monoclinic Sr₂Ru₂As₂N in C2/m / ML-r2SCAN, quasi-harmonic to first order / average linear CTE at 300 K (r2SCAN): 10.9 ppm/K
P-421m BaS3(100) on Fm-3m HfO2(110) / ML-r2SCAN+rVV10 with HSE06 band edges / band offset VBM(BaS₃) − VBM(HfO₂): 1.99 eV